Crystal & Functional & Remark & Result \\
\hline
melt-quenched amorphous Ni-H (13 at.% H, balance Ni, 1.898 g/cc) & ML-r2SCAN+rVV10 & a learned potential made the glass & elastic modulus (E) 119 GPa \\
I4/mmm MoSi2(101) on P-1 HfZrO4(101) [baddeleyite (-101)] & ML-r2SCAN+rVV10 with HSE06 band edges & this method failed a lab check & electron injection barrier 1.43 eV \\